# ML estimates for possibly hypothetical materials

Q: What does ML-DFT-r2SCAN give for orthorhombic VPd2 (Pnma)?
A: The permittivity at 633 nm (ε1) is 4.

Q: What does ML-DFT-r2SCAN give for hexagonal Zr3IrOAuPd3 (P-6)?
A: The permittivity at 633 nm (ε1) is 8.